Surrogate-model predictions

film of Ni₂Si(001) (Pnma) on Zr₅Te₄(110) (I4/m)
functional: ML-estimated r²SCAN+rVV10
work of separation: 1.91 J/m²